Properties predicted by machine learning for materials that may not exist (not first-principles results)

[ML-r2SCAN] amorphous Al62Si26Sr12 oxide (remark: a learned potential made the glass): formation energy = -3.1 eV/atom